Machine-learning estimates, not calculations

Formula; Symmetry; System; Functional; Remark; Energy of the +3/+1 transition below the conduction band bottom [eV]
monoclinic HfO2; P21/c; Be on Hf's site next to Br on O's site; ML-HSE06; shallow levels aren't counted; 4.79